Estimates for ideal, clean interfaces

Within ML-predicted r2SCAN+rVV10, the Pd₂Si(0001)/Ti₂AlC(0001) interface is found to have a work of separation of 4.24 J m⁻².
the ZnGeP₂(101)/CsICl₂(011̄2) interface was studied in ML-predicted r2SCAN+rVV10, where its work of separation equals 0.39 J m⁻².
Within ML-predicted r2SCAN+rVV10, the V₈N(100)/Ag(111) interface is found to have a work of separation of 3.08 J m⁻².
Within ML-predicted r2SCAN+rVV10, the Sb₂Se₃(101)/tetragonal PbTiO₃(100) interface is found to have a work of separation of 0.32 J m⁻².
Na(110) in contact with Mo-terminated cubic perovskite-structured SrMoO₃(001) was studied in ML-predicted r2SCAN+rVV10 (remark: this method has passed no lab check, and failed one on pairs that react), where its work of separation equals 0.91 J m⁻².
Within ML-predicted r2SCAN+rVV10, the YGe₃(010)/ZrSe₃(101) interface (remark: this method failed a lab check: work of separation) is found to have a work of separation of 2.87 J m⁻².
Within ML-predicted r2SCAN+rVV10, the Zn(0001)/Sc₅Ge₃(0001) interface is found to have a work of separation of 2.17 J m⁻².
the Hf₃Si₂(110)/CuAl₂(211) interface was studied in ML-predicted r2SCAN+rVV10, where its work of separation equals 3.69 J m⁻².
the MnBi(101̄0)/CuScS₂(112̄0) interface was studied in ML-predicted r2SCAN+rVV10 (remark: this method failed a lab check: work of separation), where its work of separation equals 0.68 J m⁻².
Within ML-predicted r2SCAN+rVV10, the Ag(100)/Hf₂Si(001) interface is found to have a work of separation of 3.3 J m⁻².
Within ML-predicted r2SCAN+rVV10, the RbGeI₃(100)/rhombohedral Ga₂O₃(011̄2) interface is found to have a work of separation of 0.4 J m⁻².
the Pr(0001)/Ta₅Si₃(110) interface was studied in ML-predicted r2SCAN+rVV10, where its work of separation equals 3.08 J m⁻².
the BaMg₂P₂(101̄1)/Ba₂PdF₆(111) interface was studied in ML-predicted r2SCAN+rVV10, where its work of separation equals 0.71 J m⁻².
Ca(111) in contact with Sc-terminated aluminium diboride-structured ScB₂(112̄1) was studied in ML-predicted r2SCAN+rVV10 (remark: this method has passed no lab check, and failed one on pairs that react), where its work of separation equals 1.36 J m⁻².
Within ML-predicted r2SCAN+rVV10, Al₃Sc(111) in contact with Fe2P-structured Pd₂Si(112̄1) (remark: this method has passed no lab check, and failed one on pairs that react) is found to have a work of separation of 2.85 J m⁻².
the Hf₂Ge(211)/TiB₂(101̄2) interface was studied in ML-predicted r2SCAN+rVV10, where its work of separation equals 4.33 J m⁻².
Within ML-predicted r2SCAN+rVV10, the Pd₃S(001)/β-W(111) interface is found to have a work of separation of 4.64 J m⁻².
the Rh(111)/BaCu₂O₂(001) interface was studied in ML-predicted r2SCAN+rVV10 (remark: this method failed a lab check: work of separation), where its work of separation equals 1.59 J m⁻².
the TiB₂(101̄2)/fcc Co(111) interface was studied in ML-predicted r2SCAN+rVV10, where its work of separation equals 4.32 J m⁻².
the Mo₃Si(110)/Nb₃Al₂C(110) interface was studied in ML-predicted r2SCAN+rVV10, where its work of separation equals 4.99 J m⁻².
Within ML-predicted r2SCAN+rVV10, Pm-3m NiAl(111) on I41/amd TbVO4(100) (remark: this method failed a lab check: work of separation) is found to have a work of separation of 1.71 J m⁻².
Within ML-predicted r2SCAN+rVV10, the Sb₂Se₃(100)/AgLaOS(102) interface is found to have a work of separation of 0.59 J m⁻².
Cc Ga2Se3(010) on P-62m NaO(10-10) was studied in ML-predicted r2SCAN+rVV10, where its work of separation equals 1.06 J m⁻².
the CuBr(111)A/GaAs(111)B interface was studied in ML-predicted r2SCAN+rVV10, where its work of separation equals 1.33 J m⁻².